According to ML-r2SCAN meta-GGA, intermetallic Y$_{12}$Rh$_{2}$In$_{3}$ (I4/mmm, No. 139) has a bulk modulus B of 55 GPa.
According to ML-r2SCAN meta-GGA, intermetallic ZrNiPdAl (P$\bar{3}$m1, No. 164) has a bulk modulus B of 158 GPa.
At the ML-r²SCAN+U level, LiNiCo2F8 (Cmmm) shows a bulk modulus B of 98 GPa.
According to ML-r2SCAN meta-GGA, yttrium niobium oxide (YNb$_{3}$O$_{9}$) (P2$_{1}$/m, No. 11) has a bulk modulus B of 122 GPa.
At the ML-r2SCAN meta-GGA level, intermetallic WOs$_{2}$Sn$_{12}$ (C2/c, No. 15) shows a bulk modulus B of 86 GPa.
According to ML-r2SCAN meta-GGA, intermetallic SrBa$_{11}$ (P6/mmm, No. 191) has a bulk modulus B of 9 GPa.
According to ML-r²SCAN+U+rVV10, K$_{3}$Rb$_{3}$Sc$_{2}$Ni$_{3}$Br$_{18}$ (C2, No. 5) has a bulk modulus B of 16 GPa.
At the ML-r²SCAN+rVV10 level, magnesium tin sulfide (Mg$_{8}$Sn$_{5}$S) (I$\bar{4}$, No. 82) shows a bulk modulus B of 47 GPa.
According to ML-r2SCAN meta-GGA, intermetallic Hf$_{6}$ZrNb (Amm2, No. 38) has a bulk modulus B of 109 GPa.
According to ML-r2SCAN meta-GGA, Y$_{8}$SiNb$_{3}$S$_{3}$ (P4mm, No. 99) has a bulk modulus B of 78 GPa.
At the ML-r2SCAN meta-GGA level, intermetallic Sr$_{5}$Be$_{3}$ (P4/ncc, No. 130) shows a bulk modulus B of 18 GPa.
At the ML-r2SCAN meta-GGA level, La3HfP4 (Cmmm) shows a bulk modulus B of 90 GPa.